Machine-learning estimates for real and hypothetical materials (not first-principles results):

Formula, Symmetry, Theory, Result
SrPtZnSn2, #119, ML-DFT (r2SCAN), interband ε2 (1 eV) 15.1
NaAgBi, #129, ML-r2SCAN+rVV10, Young's modulus 35.5 GPa